Estimates, from a fitted model

ML-estimated lattice constant a [ångströms]:
Ni(BH)2 (space group P-3m1) | 4.089
Sr8CaCo4Re3O24 (space group Pm-3m) | 5.346
sodium perruthenate (space group I4_1/a) | 5.616
Cu2Zn0.35Fe0.65SnS4 (space group I-42m) | 5.638
GeZr2N4 (space group Fd-3m) | 8.95
Ba0.11Sr1.89ZnWO6 (space group I4/m) | 5.562
strontium nickel hydride SrNi2H6 (space group P4/mmm) | 4.038
PrFeP (space group P63/mmc) | 3.987